Learned estimates of DFT results for possibly hypothetical materials.

* Ga4GeAs2Te in I-42m, (102) face: ML-RPBE adsorption energy of CO by RPBE -0.18 eV
* NiPd2Te6 in P-31m, (10-11) surface: ML-RPBE adsorption energy of O by RPBE 1.63 eV
* Hf4SiN5 in I4/m, (101) face: an ML model of the study of adsorption in HSE06+D4 (starting from r2SCAN's structures) adsorption energy of H by HSE06+D4 -1.00 eV
* Na8SnO6 in R-3, (0001) face: ML-RPBE adsorption energy of C by RPBE 4.24 eV
* Re4Al3Si in P4/mmm, (110) face: ML-RPBE adsorption energy of O by RPBE -0.69 eV
* Co3Ga4 in C2/m, (20-1) face: ML-RPBE adsorption energy of O by RPBE 0.10 eV
* La5Pd5Ir2Ni8 in P2/c, (010) surface: ML-RPBE adsorption energy of S by RPBE -2.48 eV
* Pt3Sb8 in R-3, (0001) face: ML-RPBE adsorption energy of O by RPBE 1.00 eV